CoNi3S8F48 (space group C2/m) / ML-hybrid DFT (HSE06) / predicted band gap Eg 2.61 eV
MgNiAs (space group P4/nmm) / ML-hybrid DFT (HSE06) / predicted band gap Eg 0.00 eV
Sn6V3Ta (space group #182) / ML-hybrid DFT (HSE06) / predicted band gap Eg 0.00 eV
AgAcSeS (space group #166) / ML-DD-RSH-CAM with spin-orbit coupling / predicted band gap Eg 2.70 eV
Ag5LaBa2Se6 (space group #12) / ML-hybrid DFT (HSE06) / predicted band gap Eg 1.97 eV
Pu2YK3Te3Se3 (space group #119) / ML-hybrid DFT (HSE06) / predicted band gap Eg 1.83 eV
MoIF (space group #15) / ML-hybrid DFT (HSE06) / predicted band gap Eg 2.59 eV
B44N3 (space group #1) / ML-hybrid DFT (HSE06) / predicted band gap Eg 0.28 eV
UAc2Rb3Te6 (space group #12) / ML-hybrid DFT (HSE06) / predicted band gap Eg 1.71 eV
AgY5S4 (space group #12) / ML-hybrid DFT (HSE06) / predicted band gap Eg 0.00 eV
Na3PaSnBr11Cl (space group C2) / ML-hybrid DFT (HSE06) / predicted band gap Eg 2.90 eV
Pt2SnAg3Sc9Na6O24 (space group #115) / ML-hybrid DFT (HSE06) / predicted band gap Eg 3.38 eV
SmYO4 (space group #11) / ML-hybrid DFT (HSE06) (remark: 4f levels left out) / predicted band gap Eg 5.49 eV
In32P31N (space group #215) / ML-HSE06+D3 / predicted band gap Eg 1.13 eV
SrAgRb2F6 (space group #225) / ML-hybrid DFT (HSE06) / predicted band gap Eg 1.55 eV
Ag2Cd3P4O14 (space group #2) / ML-hybrid DFT (HSE06) / predicted band gap Eg 3.65 eV
Mo2CrCsBr9Cl (space group #141) / ML-hybrid DFT (HSE06) / predicted band gap Eg 1.86 eV
Pb2TeI2 (space group #166) / ML-GW (G0W0 from r²SCAN) / predicted band gap Eg 2.12 eV
C11H8Te3NiS4 (space group R3m) / ML-hybrid DFT (HSE06) / predicted band gap Eg 0.86 eV
K2Pt3S4 (space group Fmmm) / ML-hybrid DFT (HSE06) / predicted band gap Eg 2.25 eV
V3SnCrTe8 (space group #160) / ML-hybrid DFT (HSE06) / predicted band gap Eg 0.00 eV
V7NbF16 (space group #71) / ML-hybrid DFT (HSE06) / predicted band gap Eg 2.01 eV
KBaSiO4H (space group #4) / ML-hybrid DFT (HSE06) / predicted band gap Eg 5.82 eV
Sb2O2S (space group #62) / ML-hybrid DFT (HSE06) / predicted band gap Eg 2.18 eV
Zn3P2 (zinc phosphide) (space group #206) / ML-hybrid DFT (HSE06) / predicted band gap Eg 1.13 eV
PCl2·4H2O (space group P21/c) / ML-hybrid DFT (HSE06) / predicted band gap Eg 6.62 eV
C4H6N10 (space group #2) / ML-hybrid DFT (HSE06) / predicted band gap Eg 4.15 eV
Ba14Ca4LaBiAu2 (space group C2/m) / ML-hybrid DFT (HSE06) / predicted band gap Eg 0.00 eV
CsSO2F (cesium fluorosulfite) (space group #62) / ML-hybrid DFT (HSE06) / predicted band gap Eg 6.11 eV
Rh2CoGeO6 (space group #146) / ML-hybrid DFT (HSE06) / predicted band gap Eg 2.99 eV
SnCr2BeTe8 (space group #12) / ML-hybrid DFT (HSE06) / predicted band gap Eg 0.00 eV
SrCaCd2Hg2As4 (space group P3c1) / ML-GW (G0W0 from r²SCAN) / predicted band gap Eg 0.33 eV